Learned estimates of DFT results for known or invented materials

GaVF6 (P4/mbm) by ML-r2SCAN -> electron effective mass m* 19.5 m0